Approximate values: calculated results with some random noise added.

[approximate DFT-HSE06] The binding energy (positive if they attract) (between neutral defects) for the vacancy–Al complex ($\mathrm{V_{Zn}}$–$\mathrm{Al_{Zn}}$) in zincblende ZnS is about 3.04 eV.
Estimated electron barrier from the first layer into the second for MgS0.625Se0.125Te0.25/ZnSe0.8125Te0.1875 on InP(001) (approximate HSE06 + SOC): -0.24 eV.
The entry for $\mathrm{V_{Al}}$-mediated $\mathrm{B_{Al}}$ diffusion in AlN (charge state -3) records the approximate DFT-HSE06 top of the highest hop in which the guest moves as about 1.57 eV.
Evaluating the binding energy (positive if they attract) (between neutral defects) for the Zn–Hf complex ($\mathrm{Zn_{Ga}}$–$\mathrm{Hf_{In}}$) in ZnGaInO$_4$ (P2/m, an ordered alloy) with approximate DFT-HSE06 gives about 3.37 eV.
The approximate DFT-HSE06 data give the conduction band offset (AlN less GaN) for the interface of AlN grown on (0001) GaN as about 1.31 eV.
Note on the F–F complex ($\mathrm{F_{O}}$–$\mathrm{F_{O}}$) in ZrSiO$_4$ (I4$_1$/amd): lowest energy found relative to the nearest pair (charge +2, 4.21 Å apart) with approximate DFT-r2SCAN is 0.2 eV.
Result for the tetragonal In (101)/hexagonal BaNiO3 (10-10) contact (remark: this method failed a lab check: a barrier's change between two metals on one substrate), approximate r2SCAN+rVV10 with HSE06 band edges level, electron barrier: about 0.77 eV.
With approximate DFT-r2SCAN, the top of the highest hop in which the guest moves for $\mathrm{V_{Au}}$-mediated $\mathrm{Co_{Au}}$ diffusion in Au is about 0.53 eV.
For the migration barrier (in all three dimensions) of N hopping between interstitial positions in TiO$_2$ (P4$_2$/mnm, rutile, charge state +3), approximate DFT-r2SCAN yields about 0.7 eV.
System: Mo3Al on amorphous HfSiO4 (remark: a learned potential made the glass); functional: approximate DFT-r2SCAN; unrelaxed work of separation: about 1.02 J/m².
In approximate DFT-HSE06, the metastable transition level below conduction band (+1/0) associated with the N–Al complex ($\mathrm{N_{O}}$–$\mathrm{Al_{Si}}$) in zircon-type HfSiO$_4$ is 5.53 eV.
Result for the P–F complex ($\mathrm{P_{Si}}$–$\mathrm{F_{O}}$) in sinoite (Si$_2$N$_2$O) (remark: the host may rearrange around F_O(0)), approximate DFT-HSE06 level, binding energy (positive if they attract) (between neutral defects): 4.30 eV.
Evaluating the work of separation for Sr$_4$As$_2$O(001) grown on Ga$_2$AsP(001) [zincblende (100)] with approximate r2SCAN+rVV10 gives 0.49 J/m².
Approximate DFT-HSE06 puts the binding energy (positive if they attract) (between neutral defects) for the N–Cl complex ($\mathrm{N_{O}}$–$\mathrm{Cl_{O}}$) in sapphire (Al$_2$O$_3$) at 5.9 eV.
Property: conduction band offset (In0.5Al0.5As less In0.5Ga0.5As); system: the interface of In0.5Al0.5As on In0.5Ga0.5As(001); approximate DFT-HSE06 value: about 0.48 eV.
When the N–Mg complex ($\mathrm{N_{O}}$–$\mathrm{Mg_{Al}}$) in α-Al$_2$O$_3$ (R$\bar{3}$c) (remark: Mg_Al–N_O(-2) is lower with its parts further apart) is treated with approximate DFT-r2SCAN, the lowest energy found relative to the nearest pair (charge -2, 3.86 Å apart) is about -0.38 eV.
According to approximate DFT-r2SCAN, the segregation energy (from the interior of In0.5Ga0.5As) for the In$_{0.5}$Al$_{0.5}$As/In$_{0.5}$Ga$_{0.5}$As(001) heterojunction with an interfacial Cu interstitial (1.44×10¹⁴ per cm²) equals about 0.05 eV.
Approximate DFT-r2SCAN puts the energy relative to the main interface site (as an interstitial, in the interior of Al0.25Ga0.75N) for the Al$_{0.25}$Ga$_{0.75}$N/GaN(0001) heterojunction with an interfacial F interstitial (2.85×10¹⁴ per cm²) at about 0.1 eV.
